Estimates only: a machine-learned model predicted what each named method would give, and no value below is a calculation or measurement. Some random noise has been added.

In ML-r2SCAN+rVV10, the relaxed adhesion energy (work per area to split the interface, minimized over which surface keeps the impurity) associated with the interface between W(110) and Ga2O3(100) (β-gallia structure) containing 7.1e14 Mn atoms per square centimetre (remark: this method failed a lab check: a work of adhesion's change between two substrates) is 2.0 J/m2.
If ML-r2SCAN+rVV10 is used for ZrSiO4(100) (zircon structure) covered first with S at an areal density of 5.1 nm^-2 and then with Rh(111) (remark: this method failed a lab check: a work of adhesion's change between two substrates), the resulting relaxed work of adhesion is 0.4 J/m².
System: NiAl(110) in contact with CrB-type TaB(111) across an interface containing B at 9.0 atoms per nm² (remark: not checked against measurements); functional: ML-r2SCAN; relaxed work of separation: 2.87 J/m².
ML-r2SCAN+rVV10 predicts the relaxed work of separation for Pd(001) on Al2O3(11-20) (corundum structure) with 7.0 atoms/nm² of O trapped beneath the film (remark: this method failed a lab check: a work of adhesion's change between two substrates) to be 2.1 J/m2.
Modelling the Rh(001)/bixbyite-type In2O3(110) interface after the addition of Cl at 9.6 atoms per nm² (remark: this method failed a lab check: a work of adhesion's change between two substrates) with ML-r2SCAN+rVV10, one finds that the work of separation after relaxation is 0.5 J/m2.
When the Pd(111)/wolframite-type ZnWO4(010) junction incorporating 8.8e14 atoms/cm² of O (remark: not checked against measurements) is treated with ML-r2SCAN, the relaxed separation energy per unit area is 0.2 J/m2.
Q: What is the ML-r2SCAN+rVV10 relaxed film-substrate work of separation for In(101) on HfSiO4(101) (zircon structure) with Cl at a coverage of 0.90 ML where the two meet (remark: this method failed a lab check: a work of adhesion's change between two substrates)? A: 0.9 J/m².
In ML-r2SCAN, the relaxed work of separation associated with an interface holding Al at 0.45 monolayer coverage between Pd(001) and tugarinovite-type MoO2(-101) (remark: not checked against measurements) is about 1.3 J/m².
Q: What is the ML-r2SCAN+rVV10 work of separation after relaxation for Ca(111) deposited over 3/4 ML of H on Al-ended Ti2AlC(0001) (211 MAX structure) (remark: this method has passed no lab check, and failed one on pairs that react)? A: about 1.3 J/m².
The interfacial work of separation (both surfaces relaxed, impurity retained by the one that binds it more strongly) obtained with ML-r2SCAN for an interface holding 11.2 Al atoms per square nanometre between Mo(110) and A-type sesquioxide-type La2O3(0001) (remark: not checked against measurements) is 1.3 J/m².
